Approximate values: calculated results with some random noise added.

Modelling the C–Y complex ($\mathrm{C_{Al}}$–$\mathrm{Y_{Al}}$) in alpha-Al$_{2}$O$_{3}$ (R$\bar{3}$c) (remark: C_Al–Y_Al(-3) can rearrange into a lower defect; C_Al–Y_Al(-3) is lower with its parts further apart; C_Al–Y_Al(-3) has rearranged away from the named sites; the host may rearrange around C_Al(-3)) with approximate HSE06, one finds that the binding energy for ($\mathrm{C_{Al}}$–$\mathrm{Y_{Al}}$) (q = -3) formed from $\mathrm{C_{Al}}$ (q = -3) + $\mathrm{Y_{Al}}$ (q = 0) (positive means attraction) is about 0.4 eV.
Density functional theory with approximate r2SCAN puts the binding energy for ($\mathrm{Cd_{Ga}}$–$\mathrm{V_{Ga}}$) (q = -2) formed from $\mathrm{Cd_{Ga}}$ (q = -1) + $\mathrm{V_{Ga}}$ (q = -1) (positive means attraction) for the Cd–vacancy complex ($\mathrm{Cd_{Ga}}$–$\mathrm{V_{Ga}}$) in GaP (remark: Cd_Ga–v_Ga can rearrange into a lower defect; v_Ga can rearrange into a lower defect) at about -0.73 eV.
When the Be–Zn complex ($\mathrm{Be_{Ga}}$–$\mathrm{Zn_{Ga}}$) in GaAs is treated with approximate r2SCAN, the binding energy for ($\mathrm{Be_{Ga}}$–$\mathrm{Zn_{Ga}}$) (q = -2) formed from $\mathrm{Be_{Ga}}$ (q = -1) + $\mathrm{Zn_{Ga}}$ (q = -1) (positive means attraction) is about -0.60 eV.
We report the approximate HSE06 binding energy for ($\mathrm{Sn_{In}}$–$\mathrm{V_{In}}$) (q = -2) formed from $\mathrm{Sn_{In}}$ (q = +1) + $\mathrm{V_{In}}$ (q = -2) + e⁻ (positive means attraction) for the Sn–vacancy complex ($\mathrm{Sn_{In}}$–$\mathrm{V_{In}}$) in CuAu-I ordered In$_{0.5}$Ga$_{0.5}$As (P$\bar{4}$m2, atomically ordered alloy) (remark: Sn_In–v_In can rearrange into a lower defect; v_In can rearrange into a lower defect) as 1.1 eV.
In this work, the binding energy for ($\mathrm{Sr_{Hf}}$–$\mathrm{W_{Hf}}$) (q = -1) formed from $\mathrm{Sr_{Hf}}$ (q = -2) + $\mathrm{W_{Hf}}$ (q = +1) (positive means attraction) for Sr on Hf's site next to W on Hf's site in monoclinic HfO2 (P21/c) at the approximate HSE06 level is about 0.57 eV.
Approximate r2SCAN | the Sc–Zr complex ($\mathrm{Sc_{Hf}}$–$\mathrm{Zr_{Hf}}$) in o-HfO$_{2}$ (Pca2$_{1}$) | binding energy for ($\mathrm{Sc_{Hf}}$–$\mathrm{Zr_{Hf}}$) (q = 0) formed from $\mathrm{Sc_{Hf}}$ (q = 0) + $\mathrm{Zr_{Hf}}$ (q = 0) (positive means attraction) | 0.04 eV
[approximate HSE06] The binding energy for ($\mathrm{Al_{Hf}}$–$\mathrm{Mg_{Hf}}$) (q = -3) formed from $\mathrm{Al_{Hf}}$ (q = -1) + $\mathrm{Mg_{Hf}}$ (q = -2) (positive means attraction) for the Al–Mg complex ($\mathrm{Al_{Hf}}$–$\mathrm{Mg_{Hf}}$) in o-HfO$_{2}$ (Pca2$_{1}$) is about -0.30 eV.
Modelling the Cl–Sc complex ($\mathrm{Cl_{O}}$–$\mathrm{Sc_{Zr}}$) in baddeleyite (ZrO$_{2}$) with approximate HSE06, one finds that the binding energy for Fermi energy at mid-gap (positive means attraction) is about 1.0 eV.
The approximate r2SCAN data give the binding energy for ($\mathrm{S_{Si}}$–$\mathrm{Cl_{i}}$) (q = +1) formed from $\mathrm{S_{Si}}$ (q = 0) + $\mathrm{Cl_{i}}$ (q = +1) (positive means attraction) for S on Si's site next to interstitial Cl in diamond cubic Si (Fd-3m) as about 1.64 eV.
The binding energy for ($\mathrm{P_{Si}}$–$\mathrm{F_{i}}$) (q = 0) formed from $\mathrm{P_{Si}}$ (q = +1) + $\mathrm{F_{i}}$ (q = -1) (positive means attraction) that approximate r2SCAN assigns to the P–F complex ($\mathrm{P_{Si}}$–$\mathrm{F_{i}}$) in zinc-blende Si$_{0.5}$Ge$_{0.5}$ (atomically ordered alloy) (remark: P_Si(+1) can rearrange into a lower defect; F_i can rearrange into a lower defect) is about 0.73 eV.
Approximate HSE06 | the In–vacancy complex ($\mathrm{In_{Ga}}$–$\mathrm{V_{Ga}}$) in GaAs (remark: In_Ga–v_Ga can rearrange into a lower defect; v_Ga can rearrange into a lower defect) | binding energy for Fermi energy at mid-gap (positive means attraction) | about 0.4 eV
For the binding energy for Fermi energy at mid-gap (positive means attraction) of La on Zr's site next to interstitial H in monoclinic ZrO2 (P21/c), approximate HSE06 yields 0.32 eV.
If you need the binding energy for Fermi energy at the conduction band edge (positive means attraction) for the Hf–N complex ($\mathrm{Hf_{Al}}$–$\mathrm{N_{O}}$) in sapphire (Al$_{2}$O$_{3}$) (remark: some electrons of Hf_Al(-2) may be the host's own), approximate HSE06 gives about -0.2 eV.
At the approximate HSE06 level, the binding energy for Fermi energy at mid-gap (positive means attraction) for Mg on Ti's site next to Y on Ti's site in anatase TiO2 (I41/amd) is -0.50 eV.
Based on approximate HSE06, the binding energy for ($\mathrm{C_{O}}$–$\mathrm{Cu_{i}}$) (q = -1) formed from $\mathrm{C_{O}}$ (q = -2) + $\mathrm{Cu_{i}}$ (q = +1) (positive means attraction) for C on O's site next to interstitial Cu in α-Al2O3 (R-3c) (remark: a level of C_O–Cu_i may be missing) is estimated at 2.35 eV.
With exchange and correlation described by approximate HSE06, the binding energy for ($\mathrm{Al_{Zn}}$–$\mathrm{In_{Zn}}$) (q = 0) formed from $\mathrm{Al_{Zn}}$ (q = +1) + $\mathrm{In_{Zn}}$ (q = +1) + 2 e⁻ (positive means attraction) for Al on Zn's site next to In on Zn's site in zinc-blende ZnSe (F-43m) is about 0.31 eV.
Approximate PBE0 binding energy for ($\mathrm{N_{O}}$–$\mathrm{N_{O}}$) (q = -2) formed from $\mathrm{N_{O}}$ (q = -1) + $\mathrm{N_{O}}$ (q = -1) (positive means attraction) for N on O's site next to N on O's site in rutile SnO2 (P42/mnm): -0.01 eV.
For Mg on B's site next to interstitial H in BN (F-43m), the approximate PBE0 binding energy for ($\mathrm{Mg_{B}}$–$\mathrm{H_{i}}$) (q = 0) formed from $\mathrm{Mg_{B}}$ (q = -1) + $\mathrm{H_{i}}$ (q = +1) (positive means attraction) is 1.7 eV.
